| formula | space group | method | first (lowest) plasmon energy [eV] |
|---|---|---|---|
| InRh8Sb2 | No. 71 | ML-r²SCAN | 19.9 |
| Ca3Ga18Mg14Zn4 | No. 6 | ML-r²SCAN | 12.7 |
| Au2Ga2Sr | No. 129 | ML-r²SCAN | 11.2 |
| Ca2Ir3Ni | No. 166 | ML-r²SCAN | 12.1 |
| Ag2Al2Co3Cu2Ni7 | No. 216 | ML-r²SCAN | 12.0 |
| LaScSn6 | No. 123 | ML-r²SCAN | 13.7 |
| AgBaPZn2 | No. 139 | ML-r²SCAN | 11.4 |
| Ca2Au5Ga5 | Pmmm | ML-r²SCAN | 12.2 |